Estimated by a model fitted to DFT

According to ML-predicted r2SCAN+rVV10, Mg(0001) on a GdScO3(110) substrate (remark: this method failed a lab check: work of separation) has an ideal work of separation (W_sep) of 1.06 J/m2. According to ML-predicted r2SCAN+rVV10, LaCu2(10-11) on a HoMg(100) substrate has an ideal work of separation (W_sep) of 2.14 J/m2. According to ML-predicted r2SCAN+rVV10, Pm-3m VTc(111) on Pnma Ni2Si(101) has an ideal work of separation (W_sep) of 4.61 J/m2. At the ML-predicted r2SCAN+rVV10 level, Fd-3m Ti2C(110) on Fddd SrN6(011) (remark: this method failed a lab check: work of separation) shows an ideal work of separation (W_sep) of 3.16 J/m2. According to ML-predicted r2SCAN+rVV10, LaPt2(100) on a CuSbS2(001) substrate (remark: this method failed a lab check: work of separation) has an ideal work of separation (W_sep) of 2.27 J/m2. At the ML-predicted r2SCAN+rVV10 level, the β-silicon nitride-structured Si3N4(10−10)/Ni(001) interface (remark: this method failed its lab check) shows a separation work of 3.02 J/m2. According to ML-predicted r2SCAN+rVV10, P63/mmc TiSe(10-10) on I4/mmm TiAl3(112) has an ideal work of separation (W_sep) of 1.51 J/m2. At the ML-predicted r2SCAN+rVV10 level, Immm Sr2PdO3(001) on P-4m2 InGaSb2(100) [zincblende (110)] shows an ideal work of separation (W_sep) of 0.46 J/m2. At the ML-predicted r2SCAN+rVV10 level, Na(100) on a SiC2N4(100) substrate (remark: this method failed a lab check: work of separation) shows an ideal work of separation (W_sep) of 0.95 J/m2. At the ML-predicted r2SCAN+rVV10 level, LaBi(100) on a BaSiF6(11-20) substrate (remark: this method failed a lab check: work of separation) shows an ideal work of separation (W_sep) of 0.42 J/m2. According to ML-predicted r2SCAN+rVV10, Pm-3m PbTiO3(110) on Fm-3m Mg2Sn(110) has an ideal work of separation (W_sep) of 1.61 J/m2. According to ML-predicted r2SCAN+rVV10, Bi2GeO5(100) on a cubic ZnS(110) substrate has an ideal work of separation (W_sep) of 0.76 J/m2. At the ML-predicted r2SCAN+rVV10 level, ScGe2(021) on a Hf5Ge3(10-10) substrate shows an ideal work of separation (W_sep) of 3.26 J/m2. According to ML-predicted r2SCAN+rVV10, LiPd(0001) on a Cs2PtC2(10-10) substrate (remark: this method failed a lab check: work of separation) has an ideal work of separation (W_sep) of 0.68 J/m2. At the ML-predicted r2SCAN+rVV10 level, ZrC(100) on a SrSb2O6(10-12) substrate (remark: this method failed a lab check: work of separation) shows an ideal work of separation (W_sep) of 1.57 J/m2. At the ML-predicted r2SCAN+rVV10 level, Hf(0001) on a HfW2(111) substrate shows an ideal work of separation (W_sep) of 6.35 J/m2.